Estimated by a model fitted to DFT

Calculations on one I atom in place of a host O atom with the Y-on-Hf substitution as its nearest neighbour in monoclinic HfO2 with surrogate HSE06 yield an energy gain upon I_O(+3) + Y_Hf(-1) → I_O–Y_Hf(+2) of 1.11 eV.